crystal, symmetry, functional, remark, result
"a-Si–Y–O–N (25.6 at.% Si, 11.5 at.% Y, 51.5 at.% O and 11.3 at.% N)", -, ML-r2SCAN, a learned potential made the glass, form. energy -2.81 eV/atom
"cubic VN(100)/rhombohedral NaTmS2(10-14) stack, coincidence cell 2", -, ML-r2SCAN+rVV10, this method failed a lab check, ideal work of separation 0.82 J/m2
Pb5Hf3Ti2O15, #35, ML-r2SCAN, -, me* 1.44 m_e
"β-Al1.25In0.25Ga0.5O3/β-Al0.25Ga1.75O3 heterostructure, (−201) orientation, at the in-plane lattice constant of β-Al0.75In0.5Ga0.75O3", -, an ML model of a dielectric-dependent hybrid+SOC, this method failed a lab check, conduction band offset of β-Al0.25Ga1.75O3 with respect to β-Al1.25In0.25Ga0.5O3 -0.62 eV